Estimates for ideal, clean interfaces

surrogate r2SCAN+rVV10 gives an A15 W(111)/cubic MgAu(111) junction a work of separation (WoS) of 3.43 J/m^2.
surrogate r2SCAN+rVV10 gives a D8m W5Si3(110)/WC-type ZrTe(11-20) junction a work of separation (WoS) of 2.61 J/m^2.
surrogate r2SCAN+rVV10 predicts that a hexagonal Ti2GaC(0001)/orthorhombic ScGe2(010) junction has a work of separation (WoS) of 4.77 J/m^2.
surrogate r2SCAN+rVV10 predicts that Cu3Au(111)/MoO2(010) (remark: this method has passed no lab check, and failed one on pairs that react) has an interfacial cleavage energy of 1.09 J/m^2.
surrogate r2SCAN+rVV10 predicts that Mg(0001)/B-terminated NbB2(0001) (remark: this method has passed no lab check, and failed one on pairs that react) has an interfacial cleavage energy of 3.06 J/m^2.
surrogate r2SCAN+rVV10 predicts that a hexagonal TaS2(0001)/tetragonal Pb2ZrTiO6(100) [perovskite (110)] junction (remark: this method failed a lab check: work of separation) has a work of separation (WoS) of 0.56 J/m^2.
surrogate r2SCAN+rVV10 predicts that a cubic ScPt(111)/tetragonal MnIr(110) junction has a work of separation (WoS) of 3.72 J/m^2.
surrogate r2SCAN+rVV10 predicts that Pm-3m NdZn(110) on I-43d Y2C3(110) has a work of separation (WoS) of 1.86 J/m^2.
surrogate r2SCAN+rVV10 gives Pnnm CrB4(100) on Fm-3m HgF2(100) (remark: this method failed a lab check: work of separation) a work of separation (WoS) of 4.04 J/m^2.
surrogate r2SCAN+rVV10 predicts that P42/mnm MoO2(001) on Fm-3m Xe(100) (remark: this method failed a lab check: work of separation) has a work of separation (WoS) of 0.22 J/m^2.
surrogate r2SCAN+rVV10 gives P4/nmm ZrSiS(001) on Imma BaPbO3(001) (remark: this method failed a lab check: work of separation) a work of separation (WoS) of 1.52 J/m^2.
surrogate r2SCAN+rVV10 gives a hexagonal SrPd5(0001)/hexagonal NbN(10-10) junction a work of separation (WoS) of 2.33 J/m^2.
surrogate r2SCAN+rVV10 gives an orthorhombic Fe3Al2Si4(010)/rhombohedral PdCoO2(0001) junction a work of separation (WoS) of 5.19 J/m^2.
surrogate r2SCAN+rVV10 gives a B2 ThTe(110)/tetragonal TiSb2(110) junction a work of separation (WoS) of 1.54 J/m^2.
surrogate r2SCAN+rVV10 predicts that a cubic Laves phase NdMg2(110)/cubic TiNiSn(110) junction (remark: this method failed a lab check: work of separation) has a work of separation (WoS) of 2.69 J/m^2.
surrogate r2SCAN+rVV10 predicts that a NiAs-type RhTe(10-10)/orthorhombic AuSn4(110) junction has a work of separation (WoS) of 1.01 J/m^2.
surrogate r2SCAN+rVV10 gives a rhombohedral HgIn(10-14)/hexagonal ZnS(10-10) [4H polytype] junction (remark: this method failed a lab check: work of separation) a work of separation (WoS) of 0.8 J/m^2.
surrogate r2SCAN+rVV10 predicts that a body-centered cubic Li(110)/cubic Rb2SnCl6(110) junction (remark: this method failed a lab check: work of separation) has a work of separation (WoS) of 1.51 J/m^2.
surrogate r2SCAN+rVV10 predicts that Fm-3m Co2MnGe(110) on P-6m2 MoP(10-10) has a work of separation (WoS) of 3.39 J/m^2.
surrogate r2SCAN+rVV10 predicts that R-3c Ga2O3(10-11) on P-3m1 SnS2(0001) has a work of separation (WoS) of 0.29 J/m^2.
surrogate r2SCAN+rVV10 gives a pyrite-type PdAs2(100)/cubic PbF2(110) junction (remark: this method failed a lab check: work of separation) a work of separation (WoS) of 0.43 J/m^2.
surrogate r2SCAN+rVV10 predicts that a L12 ThRh3(100)/tetragonal TaO2(110) junction has a work of separation (WoS) of 2.37 J/m^2.
surrogate r2SCAN+rVV10 gives an orthorhombic CuTe(001)/antifluorite Ir2P(110) junction a work of separation (WoS) of 1.31 J/m^2.
surrogate r2SCAN+rVV10 predicts that a hexagonal Ru(10-10)/t-ZrO2(100) junction (remark: this method failed a lab check: work of separation) has a work of separation (WoS) of 1.82 J/m^2.